Predictions of a model fitted to DFT for materials that may not exist.

We ran ML-DFT-r2SCAN on the Pt₂Tc (011̄2) surface (P3̄m1) and found that its vacuum work function is 5.20 eV.